Rough figures, taken from calculations and perturbed at random

approximate HSE06 predicts that the 1NN complex of the Na-on-Zn substitution with one Na atom in place of a host Zn atom in sphalerite (ZnS) has a 0/-2 thermodynamic level (from VBM) of 0.73 eV.